Estimates, from a fitted model

Columns: ML-estimated band gap [eV]; ML-estimated formation energy [eV per atom]; ML-estimated highest zone-center phonon frequency [cm⁻¹]; ML-estimated thermal conductivity κ [W/m·K]
Fe0.6Cu2Ni0.4GeS4 | 1.54, -0.47, 392, 2.12
Fd-3m Sm2Mn2O7 | 1.72, -2.89, 682, 3.91
Cr2NbTiEuO9 | 1.79, -2.94, 820, 2.44
Al3DyK2Ge2O11 | 5.50, -2.88, 963, 2.12
ZnRb2H4 | 4.96, -0.31, 1535, 1.41
Li2RbSb | 1.42, -0.62, 367, 2.34
OsSb0.6As0.4S | 1.13, -0.38, 449, 8.8
FeGeS2 | 0.85, -0.47, 366, 3.59